These calculated values have been blurred a little, so none is exact.

Approximate HSE06 predicts the impurity energy in bulk germanium relative to bulk silicon for interstitial H at the Ge/Si(111) interface (1.95×10¹⁴ per cm²) to be about -0.06 eV.
Approximate r²SCAN | a complex of W on the Hf site and Al on the Zr site in ordered Hf0.5Zr0.5O2 (Pc, monoclinic, an ordered alloy) | (+/0) defect level above the top of the valence band | 2.99 eV
Approximate r2SCAN+rVV10 with HSE06 band edges n-type Schottky barrier for tetragonal barium tungstate (101) with a hexagonal Ru2B3 (10-12) overlayer (remark: this method failed a lab check: a barrier's change between two metals on one substrate): about 2.3 eV.
For the interface of InxAl1−xAs (x = 0.6875) with InxAl1−xAs (x = 0.375) grown on InP(001), the approximate HSE06 + spin-orbit coupling valence band offset of In0.6875Al0.3125As with respect to In0.375Al0.625As is about 0.25 eV.
For a system consisting of F on O's site next to a vacancy of O in rutile TiO2 (P42/mnm) (remark: sensitive to the host's soft mode; F_O–v_O(+3) may not be converged), the approximate r²SCAN lowest energy found relative to the nearest-neighbour configuration for defects 4.45 Å apart in charge state +3 is about -0.04 eV.
Here the mean segregation energy ΔE_seg per point defect for the (110) twist boundary (Σ = 3) of molybdenum with S occupying the spacious Mo site is given by approximate r²SCAN as about -0.85 eV.
Here the lowest energy found relative to the nearest-neighbour configuration for defects 4.7 Å apart in charge state 0 for a complex of Zn on the Ga site and Te on the As site in gallium(III) arsenide (GaAs) is given by approximate r²SCAN as 0.25 eV.
Approximate HSE06 puts the 3D migration energy barrier Em for migration of the O interstitial in gallium(III) phosphide (GaP) (charge state 0) at about 2.3 eV.
The approximate HSE06 functional places the (0/-) defect level above the top of the valence band for Mg on the In site in bixbyite indium sesquioxide at 0.84 eV.
We consider the Si0.5Ge0.5/Si(111) heterointerface (remark: the alloy is an ordered stand-in), for which the approximate HSE06 conduction band offset of Si0.5Ge0.5 with respect to Si is about 0.2 eV.
The table lists the approximate r2SCAN+rVV10 with HSE06 band edges valence band offset of Ba4Ta2O9 with respect to InOF for orthorhombic indium oxyfluoride (101) covered by hexagonal Ba4Ta2O9 (10-10) as about 1.52 eV.
